Estimates, from a fitted model

Columns: ML-estimated high-frequency relative permittivity; ML-estimated formation enthalpy [eV/atom]; ML-estimated atomic volume [Å³]; ML-estimated band gap [eV]; ML-estimated highest optical mode frequency [cm⁻¹]
LiEuI3 = 3.86, -1.70, 36, 2.68, 187
SnAs2S6 = 7.0, -0.25, 24, 2.08, 412
GeO = 6.1, -1.41, 15.0, 1.97, 571
Cs3CrSb3 = 7.2, -0.50, 43, 0.68, 283
Sm1.96Ho0.04S3 = 7.3, -2.35, 23, 2.56, 324
Zn2GeS4 = 5.4, -0.79, 21, 3.12, 401
K2HfO3 = 2.96, -2.83, 17.6, 5.11, 677
TbNdO3 = 4.21, -3.80, 14.8, 4.96, 589
GeC = 7.3, 0.12, 11.9, 2.58, 772
Sr3HIBr6 = 3.37, -2.04, 31, 5.35, 707
Eu2Pt2O7 = 7.1, -2.00, 12.3, 1.64, 645
Cs2Tm2Sn3S7 = 6.1, -1.36, 28, 1.89, 312
Sc2Se3 = 8.1, -1.91, 24, 1.52, 284
MnBi0.1Sb1.9Te4 = 30.2, -0.25, 30, 0.17, 168
Cs6CdTe4 (#186) = 4.12, -1.15, 48, 2.65, 132
Bi2O2.98Se0.02 = 6.0, -1.21, 16.6, 2.86, 611